C4Li3Cl2NS (P2_1/c) by ML-r2SCAN + spin-orbit coupling => spin-splitting strength α in the conduction band 0.0000 eV Å
Na3LiTi2O6 (C2/m) by ML-r2SCAN + spin-orbit coupling => spin-splitting strength α in the conduction band 0.0000 eV Å
RaMgSiS4 (P2_1/m) by ML-r2SCAN + spin-orbit coupling => spin-splitting strength α in the conduction band 0.0000 eV Å
RbKBa2F6 (Fm-3m) by ML-r2SCAN + spin-orbit coupling => spin-splitting strength α in the conduction band 0.0000 eV Å
Ba2InAlTe5 (Cm) by ML-r2SCAN + spin-orbit coupling => spin-splitting strength α in the conduction band 0.3449 eV Å
Ba5La6Gd4Zn5O25 (P-1) by ML-r2SCAN + spin-orbit coupling => spin-splitting strength α in the conduction band 0.0000 eV Å
CsK2NpO5 (Immm) by ML-r2SCAN + spin-orbit coupling => spin-splitting strength α in the conduction band 0.0000 eV Å
Cu2HgSnS4 (I-42m) by ML-r2SCAN + spin-orbit coupling => spin-splitting strength α in the conduction band 0.3232 eV Å
W12H10Br2N2Zn (P-1) by ML-r2SCAN + spin-orbit coupling => spin-splitting strength α in the conduction band 0.0000 eV Å
LaPtO2N (Immm) by ML-r2SCAN + spin-orbit coupling => spin-splitting strength α in the conduction band 0.0000 eV Å
(PH4)2SnF6 (P-3m1) by ML-r2SCAN + spin-orbit coupling => spin-splitting strength α in the conduction band 0.0000 eV Å
Rb2K4Ca2O5 (C2/m) by ML-r2SCAN + spin-orbit coupling => spin-splitting strength α in the conduction band 0.0000 eV Å
La2Te3 (C2/m) by ML-r2SCAN + spin-orbit coupling => spin-splitting strength α in the conduction band 0.0000 eV Å
Sc5Tl6HgBi3Se15 (P2_1/m) by ML-r2SCAN + spin-orbit coupling => spin-splitting strength α in the conduction band 0.0000 eV Å
CsTl2VTe4 (I-42m) by ML-r2SCAN + spin-orbit coupling => spin-splitting strength α in the conduction band 0.2493 eV Å
HNpF4 (P4/mmm) by ML-r2SCAN + spin-orbit coupling => spin-splitting strength α in the conduction band 0.0000 eV Å